Machine-learning estimates (not simulated directly):

Calculations on the In0.625Al0.1875Ga0.1875As/AlAs heterojunction grown on InP(001) with ML-HSE06 + spin-orbit coupling (remark: this method failed a lab check) yield a band offset VBM(first layer) − VBM(second layer) of 0.31 eV.

With ML-HSE06 + spin-orbit coupling, we obtain for AlAs/ZnSe0.125Te0.875 on GaAs(001) (remark: this method failed a lab check) a band offset VBM(first layer) − VBM(second layer) of -0.75 eV.

With ML-HSE06 + spin-orbit coupling, we obtain for the InxAl1−xAs (x = 0.25)/InxAl1−xAs (x = 0.5) heterojunction grown on GaAs(001) (remark: this method failed a lab check) a band offset VBM(first layer) − VBM(second layer) of -0.20 eV.

Calculations on the InAs1−xSbx (x = 0.25)/In0.5Ga0.5As0.3125Sb0.6875 heterojunction grown on GaSb(001) with ML-HSE06 + spin-orbit coupling (remark: this method failed a lab check) yield a band offset VBM(first layer) − VBM(second layer) of -0.23 eV.

Calculations on MgS0.3125Se0.6875/GaP0.25Sb0.75 on InP(001) with ML-HSE06 + spin-orbit coupling (remark: this method failed a lab check) yield a band offset VBM(first layer) − VBM(second layer) of -2.36 eV.

Calculations on the Ge/Si1−xGex (x = 0.21875) heterojunction grown on Si0.25Ge0.75(110) with ML-HSE06 + spin-orbit coupling (remark: this method failed a lab check) yield a band offset VBM(first layer) − VBM(second layer) of 0.58 eV.

With ML-HSE06 + spin-orbit coupling, we obtain for the AlxGa1−xAs (x = 0.9375)/In0.5Al0.5As0.375P0.625 heterojunction grown on InP(001) (remark: this method failed a lab check) a band offset VBM(first layer) − VBM(second layer) of 0.09 eV.

Calculations on the InxGa1−xAs (x = 0.125)/InxAl1−xAs (x = 0.5) heterojunction grown on InP(001) with ML-HSE06 + spin-orbit coupling (remark: this method failed a lab check) yield a band offset VBM(first layer) − VBM(second layer) of 0.41 eV.

With ML-HSE06 + spin-orbit coupling, we obtain for the In0.1875Al0.8125As0.625Sb0.375/InxAl1−xP (x = 0.875) heterojunction grown on In0.5Al0.5As(001) (remark: this method failed a lab check) a band offset VBM(first layer) − VBM(second layer) of 0.54 eV.

With ML-HSE06 + spin-orbit coupling, we obtain for the In0.625Ga0.375As0.875Sb0.125/In0.125Ga0.875P0.625Sb0.375 heterojunction grown on InP(001) (remark: this method failed a lab check) a band offset VBM(first layer) − VBM(second layer) of -0.05 eV.

With ML-HSE06 + spin-orbit coupling, we obtain for the Al0.25Ga0.75As0.6875P0.3125/Al0.125Ga0.875As0.8125Sb0.1875 heterojunction grown on In0.9375Ga0.0625P(001) (remark: this method failed a lab check) a band offset VBM(first layer) − VBM(second layer) of -0.24 eV.

With ML-HSE06 + spin-orbit coupling, we obtain for the AlxGa1−xAs (x = 0.5)/AlxGa1−xAs (x = 0.125) heterojunction grown on GaAs(001) (remark: this method failed a lab check) a band offset VBM(first layer) − VBM(second layer) of -0.22 eV.